In place of calculations or measurements, all entries below give a machine-learned model's estimate of what the named method would yield. Some random noise has been added.

Applied to a layer of TiAl(101) on a substrate of Ta2C(01-12) with O at a dose of 1.1e15 cm^-2 sandwiched between them (remark: not checked against measurements), surrogate DFT (r2SCAN) gives the relaxed interfacial work of separation as 2.2 J m⁻².
For the relaxed separation energy per unit area of Sn(100) on α-cristobalite-type SiO2(111) with an amount of O equivalent to 1.08 ML trapped beneath the film (remark: this method failed a lab check: a work of adhesion's change between two substrates), surrogate r²SCAN+rVV10 yields 0.35 J m⁻².
For a layer of Pt(001) on a substrate of HfSiO4(100) with 13.6 B atoms per square nanometre sandwiched between them (remark: this method failed a lab check: a work of adhesion's change between two substrates), we find the surrogate r²SCAN+rVV10 separation energy per unit area (after relaxation, impurity kept on the side that minimizes the energy) to be about 1.54 J m⁻².
Based on surrogate DFT (r2SCAN), the relaxed separation energy per unit area for an interface holding 5.1e14 atoms/cm² of F between Cu(111) and Sr-terminated SrMoO3(001) (remark: not checked against measurements) is estimated at 0.5 J m⁻².
[surrogate r²SCAN+rVV10] The relaxed adhesion energy (work per area to split the interface, minimized over which surface keeps the impurity) for LiGaO2(010) coated with Rh(111), with 5.0 atoms/nm² of B at the boundary (remark: this method failed a lab check: a work of adhesion's change between two substrates) is 3.26 J m⁻².
Our surrogate DFT (r2SCAN) estimate of the impurity-modified work of separation for a layer of Sn(100) on a substrate of CoSi2(110) with F at a dose of 1.0e15 cm^-2 sandwiched between them (remark: not checked against measurements) is 0.3 J m⁻².
Method: surrogate DFT (r2SCAN); property: relaxed interfacial work of separation; structure: a film of Rh(111) on YF3(010) with a sheet density of 9.9e14 O atoms per cm² at the interface (remark: not checked against measurements); value: about 0.01 J m⁻².
What does surrogate DFT (r2SCAN) give for the work of adhesion (energy per area to part the interface into relaxed surfaces, leaving the impurity where the energy is lower) of Pt3Sn(111)/InTaO4(010) with 10.7 atoms of H per square nanometre between film and substrate (remark: not checked against measurements)? 0.92 J m⁻².
Estimated interfacial work of separation for the interface between Au(001) and TaN-terminated Ta2N(10-11) containing C impurities at 7.1e14 cm⁻² (remark: not checked against measurements) (surrogate DFT (r2SCAN)): 1.2 J m⁻².
With the surrogate r²SCAN+rVV10 functional, the relaxed separation work (lower of the values for leaving the impurity on the film or on the substrate) for Pb(111) in contact with Hf-terminated HfB2(0001) across an interface containing Cl at a coverage of 0.57 ML (remark: this method has passed no lab check, and failed one on pairs that react) works out to about 0.77 J m⁻².
Note on Nb(110) bonded to Si-terminated La2SiO5(010) with 1.2e15 atoms/cm² of B in between (remark: not checked against measurements): relaxed separation work with surrogate DFT (r2SCAN) is about 0.66 J m⁻².
With surrogate DFT (r2SCAN), the relaxed separation work (lower of the values for leaving the impurity on the film or on the substrate) for a layer of In(101) on a substrate of CoSi2(110) with 10.0 N atoms per square nanometre sandwiched between them (remark: not checked against measurements) is 0.9 J m⁻².
The short answer is that the surrogate DFT (r2SCAN) work of separation after relaxation for the TiN(001)/Ta-terminated Ta2AlC(0001) interface after the addition of an amount of H equivalent to 0.45 ML (remark: not checked against measurements) is 0.54 J m⁻².
Result for LiF(110) coated with Nb(110), with S at 0.22 monolayer coverage at the boundary (remark: not checked against measurements), surrogate DFT (r2SCAN) level, interfacial work of separation: about 0.6 J m⁻².
